ML estimates for materials that may not exist (not simulated directly):

We ran ML-DFT-r2SCAN on WBeGe (Fdd2) and found that its absorption of a small sphere in water (700 to 1350 nm) is 4.33 μm²/μm³.

We ran ML-r2SCAN+rVV10 on PdCoTe4 (P2/m) and found that its absorption of a small sphere in water (700 to 1350 nm) is 4.32 μm²/μm³.

When YHfIn6 (P4/mmm) is calculated with ML-DFT-r2SCAN, the absorption of a small sphere in water (700 to 1350 nm) is 4.31 μm²/μm³.

When Ti6NiCu (I4/mmm) is calculated with ML-DFT-r2SCAN, the absorption of a small sphere in water (700 to 1350 nm) is 4.21 μm²/μm³.

When Ba2AlInSb (P-31m) is calculated with ML-r2SCAN+rVV10, the absorption of a small sphere in water (700 to 1350 nm) is 6.27 μm²/μm³.

We ran ML-DFT-r2SCAN on MgPtAu (Cmcm) and found that its absorption of a small sphere in water (700 to 1350 nm) is 5.01 μm²/μm³.

When La2Ag6Sn3 (P-62m) is calculated with ML-DFT-r2SCAN, the absorption of a small sphere in water (700 to 1350 nm) is 5.62 μm²/μm³.

We ran ML-DFT-r2SCAN on HfIrRhPt (Pmmm) and found that its absorption of a small sphere in water (700 to 1350 nm) is 4.90 μm²/μm³.

We ran ML-DFT-r2SCAN on CaAgAu (Pnma) and found that its absorption of a small sphere in water (700 to 1350 nm) is 6.71 μm²/μm³.

We ran ML-DFT-r2SCAN on Nb6PdZn2 (C2/m) and found that its absorption of a small sphere in water (700 to 1350 nm) is 3.50 μm²/μm³.

We ran ML-DFT-r2SCAN on Ca2Pd3Sb (R-3m) and found that its absorption of a small sphere in water (700 to 1350 nm) is 5.23 μm²/μm³.

We ran ML-DFT-r2SCAN on MoRhY6 (I4/mmm) and found that its absorption of a small sphere in water (700 to 1350 nm) is 6.09 μm²/μm³.

When Ir3PtGe4 (Pm) is calculated with ML-DFT-r2SCAN, the absorption of a small sphere in water (700 to 1350 nm) is 5.37 μm²/μm³.

We ran ML-DFT-r2SCAN on RhNbCoW (P4mm) and found that its absorption of a small sphere in water (700 to 1350 nm) is 3.22 μm²/μm³.

We ran ML-DFT-r2SCAN on Mn5V4Cr (P4/mmm) and found that its absorption of a small sphere in water (700 to 1350 nm) is 6.49 μm²/μm³.

We ran ML-DFT-r2SCAN on ordered Ta0.5Nb0.5Cr2 (F-43m) and found that its absorption of a small sphere in water (700 to 1350 nm) is 2.61 μm²/μm³.

We ran ML-DFT-r2SCAN on ScAsC2 (P63/mmc) and found that its absorption of a small sphere in water (700 to 1350 nm) is 6.73 μm²/μm³.

We ran ML-r2SCAN+rVV10 on Ca3Fe2 (I4/mmm) and found that its absorption of a small sphere in water (700 to 1350 nm) is 7.59 μm²/μm³.

We ran ML-DFT-r2SCAN on Ta4Bi4Pd3Pt (I4/mmm) and found that its absorption of a small sphere in water (700 to 1350 nm) is 4.61 μm²/μm³.

We ran ML-DFT-r2SCAN on NbHfSi (Pnma) and found that its absorption of a small sphere in water (700 to 1350 nm) is 4.81 μm²/μm³.

We ran ML-DFT-r2SCAN on Fe15Al32 (P4/mmm) and found that its absorption of a small sphere in water (700 to 1350 nm) is 3.77 μm²/μm³.

When Y2Au7Al3 (P2/m) is calculated with ML-DFT-r2SCAN, the absorption of a small sphere in water (700 to 1350 nm) is 4.69 μm²/μm³.

We ran ML-DFT-r2SCAN on Ti3Rh2IrGa3 (P-62m) and found that its absorption of a small sphere in water (700 to 1350 nm) is 2.78 μm²/μm³.

When Cu2ZnIn2 (P-3m1) is calculated with ML-DFT-r2SCAN, the absorption of a small sphere in water (700 to 1350 nm) is 4.61 μm²/μm³.